A fitted model's guesses for known or invented materials:

BaSrHfFePN2H [Pmmn]; ML-r²SCAN; predicted band gap: 0.10 eV
Ra<sub>24</sub>Sr<sub>11</sub>LuO<sub>36</sub> [Pmmm]; ML-r2SCAN0; predicted band gap: 0.15 eV